Machine-learning estimates, not calculations

{"compound": "wurtzite AlN", "system": "nearest-neighbor pair of a C_i interstitial and a vacant nitrogen site", "method": "surrogate HSE06", "remark": "shallow levels aren't counted", "0/-1 charge-state transition energy above the VBM [eV]": 3.31}
{"compound": "TiO2", "space_group": "I41/amd", "system": "migration of interstitial tin, anatase, charge +2", "method": "estimated r2SCAN", "migration enthalpy [eV]": 1.14}